Calculated results with some random noise added

approximate r2SCAN gives mobile interstitial F in the -1 charge state in bixbyite In2O3 a long-range migration barrier (in all three dimensions) of 1.89 eV.
approximate r2SCAN predicts that interstitial B atoms [+3] in rock-salt MgO has a hopping barrier for long-range diffusion (in all three dimensions) of 2.72 eV.
approximate r2SCAN gives Na atom at an interstitial site [+1] in GeO2 (P42/mnm) (rutile) a diffusion barrier (along [0 0 1]) of 0.6 eV.
approximate r2SCAN gives Al_Ga with a neighbouring V_Ga carrying total charge -3 in GaSb (zinc-blende) an activation energy for migration (in all three dimensions) of 1.38 eV.